Estimates, from a fitted model

compound | ML-estimated forbidden gap [electron-volts]
Ga0.89In0.11As0.35P0.65 (space group #216) | 2.02
Ga2NiSe4 | 1.17
MgCaAlCdN3 | 2.69
Cs2AgBiBr0.91I5.09 (space group #225) | 1.96
CuGe0.02P14.98 | 1.32
Lu0.57Tb0.43VO4 | 3.57
InAg1.75Sb5.7Bi0.05Se11 | 0.91
CdGa2S3.95Se0.05 | 3.41
InBiTe3 (space group #166) | 0.29
MgIn2SiO6 | 4.50
In7Ga0.2Al0.8As8 | 0.66
Ca2WO5 | 3.91
Cs6BaS4 | 3.33
VCoO3 | 1.60
Tb6SnO12 | 4.45
Ba3As3ClO10 | 4.87